This document contains no calculations or measurements, only machine-learned estimates of what each named method would give. Some random noise has been added.

Surrogate r2SCAN segregation energy (negative when the best interface site is more stable than a site inside the semiconductor) for Hf at an interstitial site at the interface that Si(110) forms with Ti3Pt5 (remark: an idealized interface): -2.9 eV.
What does surrogate r2SCAN give for the bulk-to-interface transfer energy (dopant energy at the best interface site minus that in the semiconductor) of a single Zr interstitial at the plane of contact between PdH and Si(111) (remark: an idealized interface)? about -4.0 eV.
The short answer is that the surrogate r2SCAN segregation energy per atom (most stable interface position minus a position inside the semiconductor) for the IrSi/Si(110) interface with interstitial Pd (remark: an idealized interface) is about -1.8 eV.
Within surrogate r2SCAN, the dopant segregation energy (positive if the dopant prefers the semiconductor interior to every interface site) for As occupying one Si site where amorphous Sn0.6Zn0.4O1.6 meets Si(001) (remark: an idealized interface; a learned potential made the glass) comes to -0.7 eV.
Our surrogate r2SCAN estimate of the energy of segregation (dopant at the optimal interface site minus dopant in the semiconductor) for substitutional Sb on the Si site at the ScSi/SiGe(110) interface (remark: an idealized interface) is about -1.7 eV.
Surrogate r2SCAN puts the bulk-to-interface segregation energy for Mn at an interstitial site at the interface that Ge(110) forms with Au (fcc) (remark: an idealized interface) at about -1.84 eV.
The surrogate r2SCAN number for the interfacial segregation energy of the Ni_i defect at the ScNiSi/Si(001) interface (remark: an idealized interface) is about -1.6 eV.
Surrogate r2SCAN | a single Na interstitial sitting between the La film and the Si(110) surface (remark: an idealized interface) | interface segregation energy (referenced to the dopant inside the semiconductor, negative if the best interface site attracts it) | about -1.4 eV
When a single W interstitial at the interface that Ge(001) forms with amorphous Ga2O3 (remark: an idealized interface; a learned potential made the glass) is treated with surrogate r2SCAN, the best-site segregation energy is -2.1 eV.
Property: segregation energy per atom (most stable interface position minus a position inside the semiconductor); system: interstitial Zn at the interface that Si(001) forms with NbRh3 (relaxed from COD 1539040) (remark: an idealized interface); surrogate r2SCAN value: -2.3 eV.
With the surrogate r2SCAN functional, the interfacial segregation energy for Ru at an interstitial site located at the Si(001)/Os boundary (remark: an idealized interface) works out to -2.9 eV.
With the surrogate r2SCAN functional, the interfacial dopant segregation energy for substitutional Ge on the Si site at the Cu3Se2/Si(110) interface (remark: an idealized interface) works out to about 0.3 eV.
The short answer is that the surrogate r2SCAN segregation energy (best interface site versus semiconductor bulk, negative values favour pile-up) for an interstitial Ag atom at the junction of WSi2 and Ge(001) (remark: an idealized interface) is about -1.45 eV.
